Neural-network predictions for real and hypothetical materials:

- BaO (space group P6_3/mmc): ML-r2SCAN, quasi-harmonic to first order average linear CTE at 300 K (r2SCAN) 15.7 ppm/°C
- LaPbS (space group P4/nmm): ML-r2SCAN+rVV10 G 32.4 GPa
- Al0.5Ga0.5As0.4375Sb0.5625/InxAl1−xAs (x = 0.4375) interface, (001) orientation, at the in-plane lattice constant of Al0.8125Ga0.1875Sb: ML-HSE06 + spin-orbit coupling (remark: this method failed a lab check) valence band offset ΔEv (positive if lower in the second layer) 0.37 eV
- Gd4Tl4GaSbS15 (space group P1): ML-r2SCAN+rVV10 electron effective mass m* 1.39 m0